ML-r2SCAN+rVV10 with HSE06 band edges predicts that Cu(001) on CaF2(110) (fluorite structure) has an n-SBH of 4.24 eV. ML-r2SCAN+rVV10 with HSE06 band edges predicts that the Cu (111)/NaTaO3 (001) interface has an n-SBH of 0.22 eV. ML-r2SCAN+rVV10 with HSE06 band edges predicts that the Ni (001)/LiCl (110) interface has an n-SBH of 3.52 eV. ML-r2SCAN+rVV10 with HSE06 band edges gives the Pb (111)/LiTaO3 (10−10) interface an n-SBH of 1.11 eV.